Predictions of a model fitted to DFT for possibly hypothetical materials (not simulated directly).

ML-r2SCAN+rVV10 run on amorphous W28Ge10Se62 (remark: a learned potential made the glass) finished: formation energy = -0.43 eV/atom